Estimates for ideal, clean interfaces

In(101) with a ScPd3(110) overlayer
functional: ML-estimated r2SCAN+rVV10
work of separation: 2.99 J/m²

Fm-3m Yb(111) on R-3m RbDyS2(10-14)
functional: ML-estimated r2SCAN+rVV10
remark: this method failed a lab check: work of separation
work of separation: 1.21 J/m²